Estimates, from a fitted model

Columns: ML-estimated hardness H [GPa]; ML-estimated Young modulus [GPa]
Hg0.75Kr0.25 | 0.63 22
NbSe (niobium monoselenide) (Fm$\bar{3}$m) | 4.31 190
S$_{0.15}$O$_{0.85}$ | 0.89 11
LuN$_{2}$ | 17.0 260
W$_{10}$Bi$_{26}$O$_{69}$ | 3.91 110
Y$_{0.97}$Ca$_{0.03}$CrO$_{3}$ | 13.6 260
Co$_{0.4}$Mn$_{0.6}$Te | 1.95 58
NdMn$_{2}$B$_{2}$ | 8.3 190
Ru$_{6}$Mo$_{7}$ | 5.0 300
B$_{0.03}$Ga$_{0.97}$Ni (Pm$\bar{3}$m) | 2.75 130
Ta$_{0.99}$Re$_{0.01}$ | 1.22 180
NbC2 | 31.7 490
Lu$_{0.85}$Y$_{0.15}$Fe$_{6}$Ge$_{6}$ | 8.5 210
Ti10FeO18 | 10.9 200
Sn$_{1.02}$Fe$_{0.7506}$Al$_{0.0834}$In$_{0.146}$ (Pm$\bar{3}$m) | 4.09 130
CuTbBaS$_{3}$ (Pnma) | 2.85 80